Machine-learning estimates for materials that may not exist (not simulated directly)

ML-r2SCAN meta-GGA gives the (010) surface plane of K₂TiTe₂Pd₂C₂O₁₄ [C2] an E_vac − E_VBM of 5.29 eV.
ML-r2SCAN+D4 gives the (130) surface of SiSCl2 [Pna21] an E_vac − E_VBM of 7.29 eV.
ML-r2SCAN meta-GGA predicts that the (001) surface plane of CaGeSb₂ [Pbca] has an E_vac − E_VBM of 4.23 eV.
ML-r2SCAN+rVV10 predicts that the (0001) surface of FrK2As [P-3m1] has an E_vac − E_VBM of 1.68 eV.
ML-r2SCAN meta-GGA predicts that the (001) surface plane of Na₂NbF₆ [P4₂/mnm] has an E_vac − E_VBM of 3.30 eV.
ML-r2SCAN+U predicts that the (111̄) surface plane of Al₂O(CrO₄)₂ [C2/m] has an E_vac − E_VBM of 8.22 eV.
ML-r2SCAN+rVV10 gives the (010) surface plane of C₈H₁₄ [P2₁/c] an E_vac − E_VBM of 5.58 eV.
ML-r2SCAN meta-GGA gives the (110) surface of ZnMnTe2 [I-42d] an E_vac − E_VBM of 5.61 eV.